These calculated values have been blurred a little, so none is exact

approximate HSE06 hybrid DFT predicts that the N_{O}-Mg_{Zr} associate in m-zirconium oxide has an E_b for Mg_{Zr}²⁻ + N_{O}⁻ ⇌ (Mg_{Zr}–N_{O})³⁻ (energy cost of separating the pair) of -0.92 eV.

approximate HSE06 hybrid DFT gives the F_{i}-Si_{In} associate in bixbyite indium sesquioxide in Ia-3, cubic (remark: the host may rearrange around Si_In–F_i(+1); Si_In–F_i can rearrange into a lower defect; F_i(+1) can rearrange into a lower defect; F_i can rearrange into a lower defect) an E_b for Fermi level at the host's own trapped hole's level (energy cost of separating the pair) of 1.34 eV.

approximate HSE06 hybrid DFT predicts that the Co_{i}-Al_{Si} associate in diamond cubic elemental silicon in Fd-3m, cubic has an E_b for Fermi energy at mid-gap (energy cost of separating the pair) of 0.33 eV.

approximate HSE06 hybrid DFT predicts that the P_{Ge}-P_{Ge} associate in zincblende Si0.5Ge0.5 (atomically ordered alloy) (remark: P_Ge–P_Ge(0) can rearrange into a lower defect; P_Ge–P_Ge can rearrange into a lower defect) has an E_b for P_{Ge}⁺ + P_{Ge}⁺ + 2 e⁻ ⇌ (P_{Ge}–P_{Ge})⁰ (energy cost of separating the pair) of 0.36 eV.

approximate HSE06 hybrid DFT predicts that Li on Ga's site next to Si on Ga's site in wurtzite GaN in P63mc has an E_b for Li_{Ga}⁰ + Si_{Ga}⁺ ⇌ (Li_{Ga}–Si_{Ga})⁺ (energy cost of separating the pair) of 0.09 eV.

approximate HSE06 hybrid DFT gives the Al_{La}-Al_{La} associate in A-type lanthanum(III) oxide (remark: some electrons of Al_La–Al_La(-2) may be the host's own) an E_b for Fermi energy at the conduction band edge (energy cost of separating the pair) of -0.02 eV.

approximate HSE06 hybrid DFT gives the V_{Al}-Ga_{Al} associate in theta-aluminium oxide an E_b for neutral defects (energy cost of separating the pair) of -0.65 eV.

approximate HSE06 hybrid DFT predicts that the B_{Si}-B_{Si} associate in quartz (silicon dioxide) in P3_221, trigonal has an E_b for B_{Si}⁻ + B_{Si}⁻ ⇌ (B_{Si}–B_{Si})²⁻ (energy cost of separating the pair) of -1.62 eV.

approximate HSE06 hybrid DFT gives the Te_{As}-Si_{As} associate in cubic gallium(III) arsenide an E_b for neutral defects (energy cost of separating the pair) of 1.81 eV.

approximate HSE06 hybrid DFT gives Be on Si's site next to Cl on C's site in 4H-SiC in P63mc an E_b for Be_{Si}²⁻ + Cl_{C}⁺ ⇌ (Be_{Si}–Cl_{C})⁻ (energy cost of separating the pair) of 2.85 eV.

approximate HSE06 hybrid DFT predicts that the F_{i}-V_{Ge} associate in diamond-cubic germanium has an E_b for V_{Ge}⁰ + F_{i}⁻ ⇌ (V_{Ge}–F_{i})⁻ (energy cost of separating the pair) of 1.83 eV.

approximate HSE06 hybrid DFT predicts that Cl on Te's site next to P on Te's site in zinc-blende CdTe in F-43m has an E_b for Cl_{Te}⁺ + P_{Te}⁻ ⇌ (Cl_{Te}–P_{Te})⁰ (energy cost of separating the pair) of 0.27 eV.

approximate HSE06 hybrid DFT predicts that the Si_{Ga}-N_{O} associate in monoclinic gallia has an E_b for N_{O}⁻ + Si_{Ga}⁺ ⇌ (N_{O}–Si_{Ga})⁰ (energy cost of separating the pair) of 0.19 eV.

approximate HSE06 hybrid DFT gives the Mg_{Hf}-Al_{Zr} associate in monoclinic ordered Hf0.5Zr0.5O2 in Pc, monoclinic (atomically ordered alloy) (remark: Al_Zr–Mg_Hf can rearrange into a lower defect) an E_b for Al_{Zr}⁻ + Mg_{Hf}²⁻ ⇌ (Al_{Zr}–Mg_{Hf})³⁻ (energy cost of separating the pair) of -0.12 eV.

approximate HSE06 hybrid DFT predicts that the V_{Sb}-Te_{Sb} associate in cubic gallium(III) antimonide (remark: Te_Sb–v_Sb(0) can rearrange into a lower defect; the host may rearrange around Te_Sb–v_Sb(0); Te_Sb–v_Sb can rearrange into a lower defect; v_Sb(-1) can rearrange into a lower defect; v_Sb can rearrange into a lower defect) has an E_b for Te_{Sb}⁺ + V_{Sb}⁻ ⇌ (Te_{Sb}–V_{Sb})⁰ (energy cost of separating the pair) of 0.11 eV.

approximate HSE06 hybrid DFT gives Ba on Hf's site next to interstitial Cu in monoclinic HfO2 in P21/c (remark: the host may rearrange around Ba_Hf(0)) an E_b for neutral defects (energy cost of separating the pair) of 5.19 eV.

approximate HSE06 hybrid DFT predicts that Al on Mg's site next to N on O's site in MgO in Fm-3m has an E_b for Al_{Mg}⁺ + N_{O}⁻ ⇌ (Al_{Mg}–N_{O})⁰ (energy cost of separating the pair) of 1.19 eV.

approximate HSE06 hybrid DFT gives N on O's site next to a vacancy of O in InGaZnO4 in P2/m (an ordered alloy) an E_b for N_{O}⁻ + V_{O}²⁺ ⇌ (N_{O}–V_{O})⁺ (energy cost of separating the pair) of 1.17 eV.

approximate HSE06 hybrid DFT predicts that the H_{i}-Be_{C} associate in diamond (carbon) has an E_b for Be_{C}⁻ + H_{i}⁰ ⇌ (Be_{C}–H_{i})⁻ (energy cost of separating the pair) of 4.51 eV.

approximate HSE06 hybrid DFT gives the H_{i}-H_{i} associate in cuprite dicopper oxide (remark: the host may rearrange around H_i–H_i(-2); the host may rearrange around H_i(-1)) an E_b for H_{i}⁻ + H_{i}⁻ ⇌ (H_{i}–H_{i})²⁻ (energy cost of separating the pair) of 0.35 eV.

approximate HSE06 hybrid DFT predicts that the N_{O}-Al_{Y} associate in cubic yttrium(III) oxide in Ia-3, cubic has an E_b for Al_{Y}⁰ + N_{O}⁰ ⇌ (Al_{Y}–N_{O})⁰ (energy cost of separating the pair) of 0.82 eV.

approximate HSE06 hybrid DFT gives the Ga_{Al}-C_{N} associate in wurtzite aluminium nitride an E_b for C_{N}⁺ + Ga_{Al}⁰ ⇌ (C_{N}–Ga_{Al})⁺ (energy cost of separating the pair) of 0.48 eV.

approximate HSE06 hybrid DFT predicts that the V_{S}-N_{S} associate in molybdenite (molybdenum(IV) sulfide) in P6_3/mmc, hexagonal has an E_b for neutral defects (energy cost of separating the pair) of 1.07 eV.

approximate HSE06 hybrid DFT gives the V_{Ge}-Si_{Ge} associate in tetragonal germanium oxide (remark: the host may rearrange around Si_Ge–v_Ge(0); Si_Ge–v_Ge can rearrange into a lower defect; v_Ge(0) can rearrange into a lower defect; the host may rearrange around v_Ge(0); v_Ge can rearrange into a lower defect) an E_b for neutral defects (energy cost of separating the pair) of 0.04 eV.

approximate HSE06 hybrid DFT predicts that the V_{Ca}-V_{Ca} associate in cubic calcium difluoride (remark: the host may rearrange around v_Ca–v_Ca(0); the host may rearrange around v_Ca(+1); a lower state of v_Ca(+1) may be missing) has an E_b for Fermi level at the host's own trapped hole's level (energy cost of separating the pair) of -0.11 eV.

approximate HSE06 hybrid DFT gives the In_{Zn}-Ga_{Zn} associate in wurtzite zinc(II) oxide in P6_3mc, hexagonal an E_b for Ga_{Zn}⁺ + In_{Zn}⁺ ⇌ (Ga_{Zn}–In_{Zn})²⁺ (energy cost of separating the pair) of -0.27 eV.